These calculated values have been blurred a little, so none is exact.

Property: E_bind (neutral defects, > 0 is attractive); system: C incorporated on the N sublattice complexed with interstitial Ga (C_N–Ga_i) in wurtzite GaN (P63mc); approximate HSE value: 3.54 eV.
We consider Ta diffusing interstitially in monoclinic ZrO2 (P21/c, 5+ charge state) (remark: The lowest form's or the saddle's largest moves, in the smaller cell and then in HSE06, add up to over 0.8 Å, so HSE06's value is less sure), for which the approximate r²SCAN two-dimensional migration barrier ΔE_m in the (0 1 0) plane (upper limit) is 2.64 eV.
The value we adopt for the approximate r²SCAN solute-vacancy binding energy (positive = attractive) of migration of the Zr_Ru–Va_Ru pair in hcp Ru (P63/mmc) is 0.5 eV.
Checked the approximate HSE (0/−) CTL above the VBM for Cl incorporated on the O sublattice complexed with a vacant Cu site (ClO–VCu) in cuprite Cu2O and got about 1.5 eV.
With exchange and correlation described by approximate HSE, the E_bind ((Sc_Zr-Y_Zr)[0] from Sc_Zr[0] + Y_Zr[0], > 0 is attractive) for Sc on Zr's site next to Y on Zr's site in monoclinic ZrO2 (P21/c) (remark: the host may rearrange around Sc_Zr–Y_Zr(0)) is 1.4 eV.
The table lists the approximate r²SCAN electron barrier from Si0.25Ge0.75 into Ge for the interface of Ge on Si0.25Ge0.75(001) (remark: the alloy is an ordered stand-in) as -0.02 eV.
For the Cu Σ17(223) GB with P and Si interstitials at sites 1 and 2, respectively, approximate r2SCAN (Ansatz, relaxing) gives the mean segregation energy ΔE_seg per point defect as about -0.12 eV.
For the E_bind ((H_i-H_i)[0] from H_i[−] + H_i[+], > 0 is attractive) of interstitial H next to interstitial H in wurtzite BeO (P63mc), approximate r²SCAN yields 3.0 eV.
